These calculated values have been blurred a little, so none is exact.

The value we adopt for the approximate hybrid DFT (HSE06) pair binding energy (neutral pair from neutral constituents, isolated defects minus complex) of the N_P–Si_In center in zincblende InP (F-43m) is -0.24 eV.
Method: approximate hybrid DFT (HSE06); property: pair binding energy (neutral pair from neutral constituents, isolated defects minus complex); structure: the Au_Si–F_i center in diamond cubic Si; value: about 0.7 eV.
Modelling the N_O–H_i center in C-type Sc2O3 with approximate hybrid DFT (HSE06), one finds that the pair binding energy (neutral pair from neutral constituents, isolated defects minus complex) is about 3.9 eV.
Question: For N on C's site next to Sc on Si's site in 4H-SiC (P63mc), what is the pair binding energy (neutral pair from neutral constituents, isolated defects minus complex) in approximate hybrid DFT (HSE06)? Answer: about 4.11 eV.
Based on approximate hybrid DFT (HSE06), the pair binding energy (neutral pair from neutral constituents, isolated defects minus complex) for the N_P–Sn_In center in ZB InP is estimated at about -0.66 eV.
For the B_Si–Hf_Si center in alpha-quartz SiO2 (P3221), we find the approximate hybrid DFT (HSE06) pair binding energy (neutral pair from neutral constituents, isolated defects minus complex) to be about 0.11 eV.
[approximate hybrid DFT (HSE06)] The pair binding energy (neutral pair from neutral constituents, isolated defects minus complex) for the Mg_Al–N_O center in sapphire (Al2O3) is about 1.1 eV.
